Estimates, from a fitted model

# ML-estimated formation enthalpy per atom [eV/atom]; ML-estimated volume per atom [Å³]
cubic Ba2ThO4 [Fd-3m, cubic] | -3.4, 19.5
NpCu2 | -0.08, 17.2
La2UN4 | -1.6, 16.2
orthorhombic BeThO3 [Pnma, orthorhombic] | -3.7, 11.6
LiAmAu | -0.56, 22
U2GeH4O10 | -2.2, 12.8
cubic AcO2 [Fm-3m, cubic] | -3.3, 16.1
GdAm3Sb3As | -1.2, 29
ThTe2 | -1.4, 31
monoclinic Co5Th2 [C2/c, monoclinic] | -0.23, 16.1
Si3Pu | -0.48, 16.9
CaO3Pu | -3.5, 14.3
SrPa2O3(PO4)2 | -3.3, 13.9
CuUO4 | -2.5, 13.0
U0.7Ti2.3O6 | -3.4, 11.6
monoclinic Ba2UO5 [C2/m, monoclinic] | -3.4, 17.7
ThPt3 | -1.1, 18.4